crystal, symmetry, method, interband ε2 (0.5 eV)
FeCoZn2, P4/mmm, ML-r²SCAN, 44.4
scandium zirconium nitride (Sc4ZrN4), I4/m, ML-r²SCAN, 25.4
Zr3AsTe3, P63/m, ML-r²SCAN, 27.3
Ni2Ta5, C2/c, ML-r²SCAN, 115
Sr-Hf-Au compound SrHf3Au2, C2/m, ML-r²SCAN, 52
Ca-Au-Sn-Al compound CaAuSn2Al, Imm2, ML-r²SCAN, 36.3
Ca2Si2Sb, C2/m, ML-r2SCAN+rVV10, 11.8
calcium americium yttrium selenide (CaAm3Y2Se6), C2/m, ML-r2SCAN+rVV10, 31.1
Nb-Ni compound Nb3Ni, P4/mmm, ML-r²SCAN, 104
Hf-Nb-Ru compound HfNbRu2, P4/mmm, ML-r²SCAN, 62
Cr6In6Ga3B4, P2, ML-r²SCAN, 57
AsScSe, P4/nmm, ML-r2SCAN+rVV10, 7.9
NbSSe2, P2/m, ML-r2SCAN+rVV10, 11.9
barium strontium tantalum oxide (BaSr3Ta4O12), Fmmm, ML-r2SCAN+U, 2.39
Zr2Ni3VIn2, P3m1, ML-r²SCAN, 41.0
tantalum niobium nickel nitride (Ta3Nb3Ni2N2), P-3, ML-r²SCAN, 73